Surrogate-model predictions

Pm-3m ScPt3(111) on Pnma SrZnO2(001) was studied in ML-predicted r2SCAN+rVV10 (remark: this method failed a lab check: work of separation), where its work of separation W_sep equals 1.96 J m⁻².
Within ML-predicted r2SCAN+rVV10, the interface between Mg(0001) and TiO2-terminated SrTiO₃(001) (remark: this method failed a lab check: a work of adhesion's change between two substrates) is found to have a work of separation W_sep of 1.3 J m⁻².
the PtSe₂(0001) (P3̄m1)/MoSe₂(0001) (P6₃/mmc) interface was studied in ML-predicted r2SCAN+rVV10 (remark: this method failed a lab check: work of separation), where its work of separation W_sep equals 0.31 J m⁻².
Within ML-predicted r2SCAN+rVV10, the Sc₂C(011̄1) (P3̄m1)/Hf₂Ge(112) (I4/mcm) interface is found to have a work of separation W_sep of 2.4 J m⁻².
Within ML-predicted r2SCAN+rVV10, the Co₂MnSi(110) (Fm3̄m)/TiS₃(001) (P2₁/m) interface (remark: this method failed a lab check: work of separation) is found to have a work of separation W_sep of 1.49 J m⁻².
the CuTe(001) (Pmmn)/Ti₃AlN(110) (Pm3̄m) interface was studied in ML-predicted r2SCAN+rVV10, where its work of separation W_sep equals 2.3 J m⁻².
P-6m2 NbN(10-11) on Fm-3m Li2S(111) was studied in ML-predicted r2SCAN+rVV10 (remark: this method failed a lab check: work of separation), where its work of separation W_sep equals 1.2 J m⁻².
the BiOBr(001) (P4/nmm)/SrSb₂O₆(101̄2) (P3̄1m) interface was studied in ML-predicted r2SCAN+rVV10, where its work of separation W_sep equals 0.31 J m⁻².
Within ML-predicted r2SCAN+rVV10, P63/mmc NiAs(10-11) on Cmcm BaZnOS(010) (remark: this method failed a lab check: work of separation) is found to have a work of separation W_sep of 0.86 J m⁻².
the CaZrO₃(001) (Pnma)/Ga₂AsP(100) (P4̄m2) [zincblende (110)] interface was studied in ML-predicted r2SCAN+rVV10, where its work of separation W_sep equals 1.22 J m⁻².
the Zr(101̄0) (P6₃/mmc)/CoPt(100) (P4/mmm) interface was studied in ML-predicted r2SCAN+rVV10, where its work of separation W_sep equals 5.12 J m⁻².
Within ML-predicted r2SCAN+rVV10, the Pt(111) (Fm3̄m)/CuAu₃(100) (Pm3̄m) interface is found to have a work of separation W_sep of 3.58 J m⁻².
the YAg(110) (Pm3̄m)/Nb(111) (Im3̄m) interface was studied in ML-predicted r2SCAN+rVV10, where its work of separation W_sep equals 2.7 J m⁻².
the Ho(0001) (P6₃/mmc)/V₃B₂(110) (P4/mbm) interface was studied in ML-predicted r2SCAN+rVV10, where its work of separation W_sep equals 4.13 J m⁻².
Within ML-predicted r2SCAN+rVV10, the NiS(022̄1) (R3m)/AgAlTe₂(101) (I4̄2d) interface (remark: this method failed a lab check: work of separation) is found to have a work of separation W_sep of 0.53 J m⁻².
the TbMg(100) (Pm3̄m)/NiMnSb(100) (F4̄3m) interface was studied in ML-predicted r2SCAN+rVV10, where its work of separation W_sep equals 3.19 J m⁻².
the Bi₂SiO₅(110) (Cmc2₁)/Na₂O(110) (Fm3̄m) interface was studied in ML-predicted r2SCAN+rVV10, where its work of separation W_sep equals 1.85 J m⁻².
Pnma MoO3(100) on Pnma ThS2(100) was studied in ML-predicted r2SCAN+rVV10, where its work of separation W_sep equals 0.77 J m⁻².
Within ML-predicted r2SCAN+rVV10, the Au(111) (Fm3̄m)/AlInP₂(100) (P4̄m2) [zincblende (110)] interface (remark: this method failed a lab check: work of separation) is found to have a work of separation W_sep of 1.44 J m⁻².
the PdCu₃(111) (Pm3̄m)/YSi(010) (Cmcm) interface was studied in ML-predicted r2SCAN+rVV10, where its work of separation W_sep equals 2.87 J m⁻².
Within ML-predicted r2SCAN+rVV10, the Sr(0001) (P6₃/mmc)/PrH₂(111) (Fm3̄m) interface is found to have a work of separation W_sep of 0.79 J m⁻².
Within ML-predicted r2SCAN+rVV10, F-43m CuCl(100) on Fm-3m ThO2(110) is found to have a work of separation W_sep of 1.05 J m⁻².
Within ML-predicted r2SCAN+rVV10, the interface between Tl(0001) and B-terminated ScB₂(0001) (remark: this method has passed no lab check, and failed one on pairs that react) is found to have a work of separation W_sep of 1.96 J m⁻².
Within ML-predicted r2SCAN+rVV10, the V₂AlC(0001) (P6₃/mmc)/LaSb(100) (Fm3̄m) interface is found to have a work of separation W_sep of 2.47 J m⁻².
Pnma TiSi(001) on R-3m BaGeF6(11-20) was studied in ML-predicted r2SCAN+rVV10 (remark: this method failed a lab check: work of separation), where its work of separation W_sep equals 0.63 J m⁻².
the Pt₃Ge(211) (I4/mcm)/SrMg₂Bi₂(0001) (P3̄m1) interface was studied in ML-predicted r2SCAN+rVV10 (remark: this method failed a lab check: work of separation), where its work of separation W_sep equals 1.95 J m⁻².
the PdSi(011) (Pnma)/CoPt(100) (P4/mmm) interface was studied in ML-predicted r2SCAN+rVV10, where its work of separation W_sep equals 3.5 J m⁻².
the CuTe(001) (Pmmn)/V₃Si(111) (Pm3̄n) interface was studied in ML-predicted r2SCAN+rVV10, where its work of separation W_sep equals 2.38 J m⁻².
Within ML-predicted r2SCAN+rVV10, Zn(0001) on ZrO2(110) (polar orthorhombic hafnia structure) (remark: this method failed a lab check: a work of adhesion's change between two substrates) is found to have a work of separation W_sep of 0.96 J m⁻².
Within ML-predicted r2SCAN+rVV10, the YB₄(100) (P4/mbm)/RuAl(110) (Pm3̄m) interface is found to have a work of separation W_sep of 3.04 J m⁻².
P6222 TaGe2(10-11) on Fm-3m Cu(110) was studied in ML-predicted r2SCAN+rVV10, where its work of separation W_sep equals 2.95 J m⁻².
Within ML-predicted r2SCAN+rVV10, the interface between Re(0001) and HfSi₂(111) (remark: this method has passed no lab check, and failed one on pairs that react) is found to have a work of separation W_sep of 4.23 J m⁻².